Estimated by a model fitted to DFT

Crystal & Method & Remark & Work of separation W_sep [J m-2] \\
\hline
tetragonal V8N(110) covered by cubic cobalt monosilicide (100) & surrogate r2SCAN+rVV10 & - & 4.58 \\
α-Al(100) covered by orthorhombic Ir2Si(001) & surrogate r2SCAN+rVV10 & - & 3.95 \\
α-Li3N(10-10) covered by orthorhombic rhodium(III) oxide (100) & surrogate r2SCAN+rVV10 & - & 3.19 \\
Fm-3m TiN(100) on Cmcm ScSi(010) & surrogate r2SCAN+rVV10 & - & 1.51 \\
half-Heusler YNiSb(110) covered by hexagonal cobalt(10-11) & surrogate r2SCAN+rVV10 & this method failed a lab check: work of separation & 2.72 \\
P-4m2 AlGaAs2(100) [zincblende (110)] on I-42d MgGeP2(001) & surrogate r2SCAN+rVV10 & - & 1.6 \\
orthorhombic silver(III) oxide (110) covered by β-YSF(0001) & surrogate r2SCAN+rVV10 & - & 1.47 \\
Pa-3 MgTe2(100) on Fm-3m RbI(100) & surrogate r2SCAN+rVV10 & - & 0.27 \\
Fm-3m Pb(100) on Fm-3m CoSi2(110) & surrogate r2SCAN+rVV10 & - & 1.61 \\
hexagonal zinc(10-10) covered by tetragonal pentamolybdenum trisilicide (100) & surrogate r2SCAN+rVV10 & - & 3.26 \\
R-3c TeO3(01-12) on Pmc21 AlGaN2(010) [wurtzite (10-10)] & surrogate r2SCAN+rVV10 & - & 1.91 \\
vanadium(110)/tantalum carbide (001) stack & surrogate r2SCAN+rVV10 & this method has passed no lab check, and failed one on pairs that react & 4.32 \\
orthorhombic Gd3GaO6(110) covered by hexagonal indium nitride (10-10) & surrogate r2SCAN+rVV10 & - & 1.6 \\
zircon-type hafnium silicate (101) covered by tetragonal CuAu(110) & surrogate r2SCAN+rVV10 & this method failed a lab check: work of separation & 1.21 \\
lead(111)/yttrium disilicate (111) stack & surrogate r2SCAN+rVV10 & this method failed a lab check: a work of adhesion's change between two substrates & 0.46 \\
trigonal lanthanum oxyselenide (0001) covered by hcp thallium(0001) & surrogate r2SCAN+rVV10 & this method failed a lab check: work of separation & 0.48 \\
hexagonal tungsten carbide (10-11) covered by body-centered tetragonal indium(001) & surrogate r2SCAN+rVV10 & - & 2.43 \\
Pm-3m TbZn(100) on I4/mcm CuAl2(110) & surrogate r2SCAN+rVV10 & - & 2.78 \\
tetragonal CsAuCl3(001) covered by fcc rhodium(100) & surrogate r2SCAN+rVV10 & this method failed a lab check: work of separation & 0.45 \\
cubic potassium selenide (111) covered by orthorhombic gold(III) oxide (010) & surrogate r2SCAN+rVV10 & - & 1.01 \\
orthorhombic TcP3(100) covered by hexagonal Ta5N6(0001) & surrogate r2SCAN+rVV10 & this method failed a lab check: work of separation & 2.63 \\
ruthenium(0001)/zinc aluminate (001) stack & surrogate r2SCAN+rVV10 & this method failed a lab check: a work of adhesion's change between two substrates & 1.26 \\
monoclinic arsenic telluride (100) covered by orthorhombic palladium monosilicide (101) & surrogate r2SCAN+rVV10 & this method failed a lab check: work of separation & 0.65 \\
iridium(001)/TiAl-ended Ti3AlC(001) stack & surrogate r2SCAN+rVV10 & this method has passed no lab check, and failed one on pairs that react & 5.52 \\